crystal; symmetry; method; minimum plasma frequency [eV]
BIrRhAu2; Cm; ML-DFT-r2SCAN; 4.14